Output of a DFT surrogate for known or invented materials (not simulated directly):

According to ML-DFT (r2SCAN), Mn4AlGa2FeMo in #8 has a density of 7.17 g/cm³. According to ML-DFT (r2SCAN), Zr6Nb2C5 in #166 has a density of 6.62 g/cm³.